Estimated by a model fitted to DFT

- monoclinic HfO2 (P21/c), complex of an extra Co atom between lattice sites and an empty Hf lattice site at nearest-neighbour separation: ML-predicted HSE06 energy gain upon v_Hf(-2) + Co_i(+2) → v_Hf–Co_i(0) 4.05 eV
- bulk 2H-WSe2, 0 state of interstitially diffusing Ge: surrogate HSE06 migration energy 1.05 eV
- α-GaN, Zr-on-Ga substitution with one Hf atom in place of a host Ga atom as its nearest neighbour: surrogate HSE06 (remark: shallow levels aren't counted) transition level above valence band (+2/+1) 3.01 eV
- wurtzite AlN, first-neighbour pair formed by an extra N atom between lattice sites and the H interstitial: ML-HSE06 (remark: shallow levels aren't counted) +1/0 thermodynamic level (from VBM) 1.4 eV
- B1 MgO, Se on O's site next to a vacancy of Mg: ML-estimated HSE06 binding energy of the complex formed via Se_O(+1) + v_Mg(0) → Se_O–v_Mg(+1) 4.55 eV
- HfZrO4, interstitial Ar atom [0], ordered ferroelectric: ML-HSE06 rate-limiting migration barrier 1.53 eV
- GaAs (F-43m), mobile interstitial S, q = -2, zinc-blende: ML-r2SCAN diffusion barrier 1.06 eV
- InGaZnO4 (P2/m), iron at a gallium site beside arsenic on the gallium site, an ordered alloy: estimated HSE06 (remark: shallow levels aren't counted) thermodynamic charge transition level (+2/+1) from the valence band 2.06 eV
- α-Al2O3, N interstitial, q = -1: ML-estimated r2SCAN migration barrier 1.8 eV
- monoclinic ZrO2, silicon substituting for oxygen beside potassium in place of one zirconium atom: ML-HSE06 binding energy (positive if they attract) (K_Zr(-1) + Si_O(+6) → K_Zr–Si_O(+5)) 3.7 eV
- zinc-blende GaP (F-43m), selenium at a phosphorus site paired with silicon in place of one gallium atom: ML-HSE06 (remark: shallow levels aren't counted) transition level below conduction band (+2/0) 0.23 eV
- α-quartz SiO2, Na on Si's site next to Sn on Si's site: ML-estimated HSE06 energy lowering upon pairing, Na_Si(-1) + Sn_Si(0) → Na_Si–Sn_Si(-1) 1.01 eV
- bixbyite In2O3, F in place of one O atom paired with Te at an O site: estimated HSE06 binding energy (positive if they attract) (F_O(+1) + Te_O(+4) → F_O–Te_O(+5)) -0.89 eV
- 3C-SiC (F-43m), interstitial Mn and Be on the Si sublattice side by side: ML-HSE06 (remark: shallow levels aren't counted) +2/+1 thermodynamic level below the CBM 2.16 eV
- AlAs (F-43m), vanadium migration by the interstitial mechanism, zinc-blende, charge +3: estimated DFT (r2SCAN) migration barrier 1.55 eV
- β-Ga2O3, one O atom in an interstitial position as a nearest neighbour of a single S atom replacing O: ML-predicted HSE06 neutral binding energy 0.58 eV
- zircon, ZrSiO4, O monovacancy next to one W atom in place of a host Si atom: ML-HSE06 (remark: shallow levels aren't counted) transition level above valence band (-2/-3) 6.15 eV
- orthorhombic Si2N2O, Se_N-F_i pair: ML-estimated HSE06 (remark: shallow levels aren't counted) transition level below conduction band (+1/0) 6.3 eV
- wurtzite ZnO (P63mc), Zn at an interstitial site paired with substitutional Al on the Zn site at nearest-neighbour distance: surrogate HSE06 binding energy (positive if they attract) (Fermi level at the conduction band's bottom) -0.68 eV
- rutile TiO2, Si_Ti-Cu_i pair: estimated HSE06 (remark: shallow levels aren't counted) ε(+1/0) − E_V 3.19 eV
- rutile SnO2, Ba at a site normally held by Sn directly beside N at a site normally held by O: ML-estimated HSE06 binding energy (Fermi level at mid-gap) 1.61 eV
- hafnon, HfSiO4, nearest-neighbor pair of niobium in place of one silicon atom and a barium atom occupying a hafnium site: ML-HSE06 binding energy, neutral complex from neutral partners 3.8 eV
- wurtzite BeO (P63mc), nearest-neighbour pair of Zn at a site normally held by Be and one Ti atom in place of a host Be atom: ML-HSE06 (remark: shallow levels aren't counted) (0/-2) level measured from the valence band maximum 8.04 eV